Estimates, from a fitted model

For each compound: ML-estimated bulk modulus B [GPa]; ML-estimated melting temperature [K]; ML-estimated enthalpy of formation [eV/atom]; ML-estimated Debye temperature [K]
Li$_{2.9}$Na$_{0.1}$As$_7$: 29.7 785 -0.34 260
Hf3Se2: 68 2300 -1.1 250
Si$_2$GeP$_3$: 36.4 1171 -0.24 350
FeBS3: 48.3 1114 -0.57 340
CrCoNi$_{0.95}$Rh$_{0.05}$: 189 1490 0.00 470
LaFeAsO$_{0.99}$F$_{0.01}$: 87 1796 -2.0 320
Rb$_6$PdS$_4$: 22.6 1022 -1.1 170
V$_{1.78}$Nb$_{0.22}$Al$_{20.2}$: 90 1132 -0.14 440
Co$_{0.07}$Ir$_{0.93}$O$_2$: 293 1767 -0.9 430
PbBrN: 32.0 724 -0.19 140
Ru$_3$Pt: 300 2286 -0.02 450
Yb$_3$Co$_2$P$_5$: 114 1636 -1.1 320
BaEuGe$_2$Te$_5$ (P4/nmm, No. 129): 28.2 1083 -1.0 150
Cd$_2$S$_4$Sn: 48.6 1187 -0.66 230
CaAu$_2$Al$_9$: 88 1234 -0.33 350
EuGd$_2$BeSe$_5$: 60 1615 -1.9 230